Approximate values: calculated results with some random noise added.

We report the approximate r2SCAN+rVV10 work of separation for Fd-3m La2Zr2O7(110) on P-4m2 CdZnTe2(100) [zincblende (110)] as about 0.3 J m-2.
Within approximate HSE06, the metastable transition level ε(0/−) measured from the VBM for the N–Sc complex (N_O–Sc_Hf) in ordered Hf0.5Zr0.5O2 (Pc, an ordered alloy) comes to 2.59 eV.
Here the binding energy of the complex (neutral defects, positive if bound) for the B–P complex (B_Si–P_Si) in 3C-silicon carbide is given by approximate HSE06 as about 2.85 eV.
Applied to the Cl–vacancy complex (Cl_S–Vac_S) in molybdenite (molybdenum disulfide) (P6_3/mmc), approximate HSE06 gives the binding energy of the complex (neutral defects, positive if bound) as 0.21 eV.
The approximate r2SCAN data give the E(d = 3.85 Å) − E(nearest pair) for q = 0 (lowest found) for Se on Si's site next to Zn on Si's site in diamond cubic Si (Fd-3m) as about 1.10 eV.
Using approximate r2SCAN, we find that the energy to transfer the dopant from the Si0.5Ge0.5 interior to the interface for Sn in place of Ge or Si at the interface of Si0.5Ge0.5 on Ge(001) (0.78×10¹⁴ per cm²) (remark: the alloy is an ordered stand-in) is about 0.0 eV.
The short answer is that the approximate r2SCAN three-dimensional migration energy for interstitial Ni (Ni_i) diffusion in rocksalt magnesium oxide (q = +2, unpaired electrons: 2) is 0.07 eV.
As for P substituting for Ge or Si at the interface between Si0.5Ge0.5 and the Ge(001) substrate (1.55×10¹⁴ per cm²) (remark: the alloy is an ordered stand-in), the substitutional impurity energy on the germanium site in the second atomic plane of Si0.5Ge0.5, referenced to the principal interface site with approximate r2SCAN comes out at about 0.0 eV.
Applied to Mn-doped Au at 750 K, approximate r2SCAN gives the Gibbs energy of GB segregation as -0.03 eV.
The transition level ε(+/−) measured from the VBM that approximate HSE06 assigns to a vacancy of O next to a vacancy of Sn in rutile SnO2 (P42/mnm) (remark: the host may rearrange around v_O–v_Sn(+1); v_O–v_Sn can rearrange into a lower defect) is 1.90 eV.
Next is the C–W complex (C_O–W_Hf) in ordered Hf0.5Zr0.5O2 (Pc, an ordered alloy), where approximate r2SCAN puts the E(d = 4.81 Å) − E(nearest pair) for q = 0 (lowest found) at about 2.7 eV.
The predicted binding energy of the complex (Fermi level at the conduction band minimum, positive if bound) for the Be–C complex (Be_B–C_B) in boron nitride (F-43m), using approximate HSE06, is about -0.2 eV.
Going by approximate HSE06, the three-dimensional migration energy for interstitial Be (Be_i) diffusion in zincblende aluminum arsenide (q = +2) should be about 0.92 eV.
In the approximate r2SCAN description of C on O's site next to Ti on Al's site in alpha-Al2O3 (R-3c) (remark: C_O–Ti_Al(+5) may not be converged; C_O–Ti_Al(+4) may not be converged), the transition level ε(5+/4+) measured from the VBM is -0.27 eV.
According to approximate HSE06, the segregation energy relative to bulk silicon for Al in place of Ge or Si at the interface of Si0.5Ge0.5 on Si(110) (1.19×10¹⁴ per cm²) (remark: the alloy is an ordered stand-in) equals -0.37 eV.
At the approximate r2SCAN (Ansatz, on a learned potential's structure, mesh ang: 24) level, the per-defect segregation energy for a Σ27(115) grain boundary in Ir, second form, with H for its tight atom is -0.59 eV.
The approximate HSE06 prediction for the binding energy of the complex (Ge_Al′′ + Ti_Al′ -> (Ge_Al-Ti_Al)′′′, positive if bound) of Ge on Al's site next to Ti on Al's site in alpha-Al2O3 (R-3c) (remark: some electrons of Ge_Al–Ti_Al(-3) may be the host's own) is -0.32 eV.
In the approximate HSE06 description of Mg in place of Ge or Si at the interface of Si0.75Ge0.25 on Si(110) (1.19×10¹⁴ per cm²) (remark: another sort of site lies lower; the alloy is an ordered stand-in), the impurity energy in bulk Si0.75Ge0.25 relative to bulk silicon is about -0.2 eV.
